These calculated values have been blurred a little, so none is exact

{"compound": "diamond cubic Si", "space_group": "Fd-3m, cubic", "system": "divacancy (V_{Si}–V_{Si})", "method": "approximate HSE06 hybrid DFT", "transition level above valence band (0/-1) [eV]": 1.04}
{"compound": "monoclinic HfO2", "space_group": "P21/c", "system": "N on O's site next to interstitial Li", "method": "approximate HSE06 hybrid DFT", "remark": "N_O–Li_i(+5) may not be converged", "transition level above valence band (+5/+3) [eV]": 2.27}
{"compound": "monoclinic ZrO2", "space_group": "P21/c", "system": "Nb on Zr's site next to interstitial F", "method": "approximate HSE06 hybrid DFT", "remark": "Nb_Zr–F_i can rearrange into a lower defect", "transition level above valence band (-1/-2) [eV]": 4.03}
{"compound": "cubic Sc2O3", "space_group": "Ia-3, cubic", "system": "aluminum-vacancy pair (Al_{Sc}–V_{Sc})", "method": "approximate HSE06 hybrid DFT", "remark": "the host may rearrange around Al_Sc–v_Sc(+2); the host may rearrange around Al_Sc–v_Sc(+1)", "transition level above valence band (+2/+1) [eV]": 0.21}
{"compound": "bixbyite In2O3", "system": "aluminum-nitrogen pair (Al_{In}–N_{O})", "method": "approximate HSE06 hybrid DFT", "transition level above valence band (+2/+1) [eV]": 1.61}
{"compound": "alpha-Al2O3", "space_group": "R-3c, rhombohedral", "system": "chlorine-zinc pair (Cl_{O}–Zn_{Al})", "method": "approximate HSE06 hybrid DFT", "transition level above valence band (+1/0) [eV]": 1.3}
{"compound": "beta-Si3N4", "space_group": "P63/m", "system": "Si on N's site next to a vacancy of N", "method": "approximate HSE06 hybrid DFT", "transition level above valence band (-2/-3) [eV]": 5.49}
{"compound": "beta-Ga2O3", "space_group": "C2/m, monoclinic", "system": "magnesium-magnesium pair (Mg_{Ga}–Mg_{Ga})", "method": "approximate HSE06 hybrid DFT", "transition level above valence band (+1/0) [eV]": 0.56}
{"compound": "α-quartz SiO2", "system": "phosphorus-tin pair (P_{Si}–Sn_{Si})", "method": "approximate HSE06 hybrid DFT", "transition level above valence band (+1/0) [eV]": 4.87}
{"compound": "cubic GaP", "system": "zinc-vacancy pair (Zn_{Ga}–V_{P})", "method": "approximate HSE06 hybrid DFT", "transition level above valence band (0/-1) [eV]": 1.06}
{"compound": "4H-SiC", "space_group": "P63mc, hexagonal", "system": "phosphorus-vacancy pair (P_{C}–V_{C})", "method": "approximate HSE06 hybrid DFT", "transition level above valence band (+2/+1) [eV]": 0.85}
{"compound": "wurtzite GaN", "space_group": "P63mc, hexagonal", "system": "iron-lithium pair (Fe_{Ga}–Li_{i})", "method": "approximate HSE06 hybrid DFT", "transition level above valence band (+1/0) [eV]": 2.21}
{"compound": "w-AlN", "system": "substitutional yttrium impurity at the aluminum site (Y_{Al})", "method": "approximate HSE06 hybrid DFT", "remark": "at or just beyond a band edge in HSE06", "transition level above valence band (0/-1) [eV]": 5.63}
{"compound": "MgO", "space_group": "Fm-3m, cubic", "system": "boron-nitrogen pair (B_{Mg}–N_{O})", "method": "approximate HSE06 hybrid DFT", "transition level above valence band (0/-2) [eV]": 6.2}
{"compound": "alpha-quartz GeO2", "space_group": "P3121, trigonal", "system": "vacancy-hydrogen pair (V_{Ge}–H_{i})", "method": "approximate HSE06 hybrid DFT", "remark": "v_Ge–H_i can rearrange into a lower defect", "transition level above valence band (0/-1) [eV]": 3.6}
{"compound": "ZrSiO4", "space_group": "I41/amd", "system": "F on O's site next to interstitial H", "method": "approximate HSE06 hybrid DFT", "transition level above valence band (0/-1) [eV]": 6.88}
{"compound": "InGaZnO4", "space_group": "P2/m, monoclinic", "system": "aluminum-lithium pair (Al_{Ga}–Li_{Zn}), chemically ordered alloy", "method": "approximate HSE06 hybrid DFT", "transition level above valence band (0/-1) [eV]": 0.33}
{"compound": "HfZrO4", "space_group": "Pc", "system": "C on O's site next to Ta on Hf's site, an ordered alloy", "method": "approximate HSE06 hybrid DFT", "remark": "some electrons of C_O–Ta_Hf(-5) may be the host's own", "transition level above valence band (-3/-5) [eV]": 5.11}
{"compound": "zinc-blende GaAs", "space_group": "F-43m", "system": "Zn on Ga's site next to a vacancy of Ga", "method": "approximate HSE06 hybrid DFT", "remark": "Zn_Ga–v_Ga can rearrange into a lower defect", "transition level above valence band (-2/-3) [eV]": 0.48}
{"compound": "ZB InP", "system": "indium–phosphorus divacancy (V_{In}–V_{P})", "method": "approximate HSE06 hybrid DFT", "remark": "v_In–v_P(+2) can rearrange into a lower defect; at or just beyond a band edge in HSE06", "transition level above valence band (+2/+1) [eV]": 0.37}